# Output of a DFT surrogate for possibly hypothetical materials (not calculations)

We ran ML-r²SCAN on the (B_Ag + Ag_B) defect complex in HfAgB (Cmcm, #63) (charge: 0) and found that its energy to exchange two nearby atoms is 3.36 eV.

We ran ML-r²SCAN on the (Mn_Si + Si_Mn) defect complex in ZrMnSi (Pnma, #62) (charge: 0) and found that its energy to exchange two nearby atoms is 2.68 eV.

We ran ML-r²SCAN on the (Tl_Re + Re_Tl) defect complex in Tl3Re2OBr10 (I4/mmm, #139) (charge: 0) and found that its energy to exchange two nearby atoms is 3.42 eV.

When the (Ru_Mg + Mg_Ru) defect complex in MgRu5Ga6 (Immm, #71) (charge: 0) is calculated with ML-r²SCAN, the energy to exchange two nearby atoms is 1.57 eV.

We ran ML-r²SCAN on the (Li_Nb + Nb_Li) defect complex in LiNb3S8 (P21/c, #14) (charge: 0) and found that its energy to exchange two nearby atoms is 1.79 eV.

We ran ML-r²SCAN on the (Ge_Hf + Hf_Ge) defect complex in Hf2ZnGe (P21/m, #11) (charge: 0) and found that its energy to exchange two nearby atoms is 4.26 eV.

When the (Ag_Ga + Ga_Ag) defect complex in La2Ag3Ga5 (Ibam, #72) (charge: 0) is calculated with ML-r²SCAN, the energy to exchange two nearby atoms is 0.08 eV.

We ran ML-r²SCAN on Ag and In on each other's sites in AgInMo4O14 (I4) (charge: 0) and found that its energy to exchange two nearby atoms is 0.65 eV.

We ran ML-r²SCAN on the (Te_C + C_Te) defect complex in Sc4C2TeS (P-6m2, #187) (charge: 0) and found that its energy to exchange two nearby atoms is 3.34 eV.

When the (Sc_Zn + Zn_Sc) defect complex in Sc8Zn5Si4 (Cmmm, #65) (charge: 0) is calculated with ML-r²SCAN, the energy to exchange two nearby atoms is 1.69 eV.

When the (Si_Bi + Bi_Si) defect complex in Bi2SiO5 (C2/c, #15) (charge: 0) is calculated with ML-r²SCAN, the energy to exchange two nearby atoms is 3.78 eV.

When the (Cd_Si + Si_Cd) defect complex in Be15CdSi16As32 (I-4, #82) (charge: 0) is calculated with ML-r²SCAN, the energy to exchange two nearby atoms is 1.05 eV.

When Ga and Co on each other's sites in Sc3CoGaS7 (P63) (charge: 0) is calculated with ML-r²SCAN, the energy to exchange two nearby atoms is 0.85 eV.

When the (Al_Ge + Ge_Al) defect complex in Al4GeC4 (P63mc, #186) (charge: 0) is calculated with ML-r²SCAN, the energy to exchange two nearby atoms is -0.68 eV.

We ran ML-r²SCAN+rVV10 on the (N_S + S_N) defect complex in B8I8CdN6S2 (P21/c, #14) (charge: 0) and found that its energy to exchange two nearby atoms is 2.24 eV.

When the (Te_Hg + Hg_Te) defect complex in HgTeS3 (Cc, #9) (charge: 0) is calculated with ML-r²SCAN+rVV10, the energy to exchange two nearby atoms is 1.16 eV.

When the (Sn_Mg + Mg_Sn) defect complex in Mg2Sn2As3P (C2, #5) (charge: 0) is calculated with ML-r²SCAN+rVV10, the energy to exchange two nearby atoms is 0.83 eV.

We ran ML-r²SCAN+rVV10 on the (Al_Ga + Ga_Al) defect complex in ordered Ga0.5Al0.5As (R3m, #160) (charge: 0) and found that its energy to exchange two nearby atoms is -0.04 eV.

When the (Mn_Pd + Pd_Mn) defect complex in MnPdGe (P-62m, #189) (charge: 0) is calculated with ML-r²SCAN, the energy to exchange two nearby atoms is 0.50 eV.

We ran ML-r²SCAN on the (Ge_Mn + Mn_Ge) defect complex in MnGe (P213, #198) (charge: 0) and found that its energy to exchange two nearby atoms is 1.68 eV.

We ran ML-r²SCAN+rVV10 on Be and Zn on each other's sites in ZnBeTe2 (I-42d) (charge: 0) and found that its energy to exchange two nearby atoms is 0.14 eV.

We ran ML-r²SCAN on the (Ni_Pd + Pd_Ni) defect complex in Ni9TePdRh9Se4 (Pmma, #51) (charge: 0) and found that its energy to exchange two nearby atoms is 0.11 eV.

When Mg and Al on each other's sites in MgYAl (P4mm) (charge: 0) is calculated with ML-r²SCAN, the energy to exchange two nearby atoms is 0.44 eV.

We ran ML-r²SCAN on the (N_Mg + Mg_N) defect complex in Mg2TiNbO5N (P1, #1) (charge: 0) and found that its energy to exchange two nearby atoms is 6.26 eV.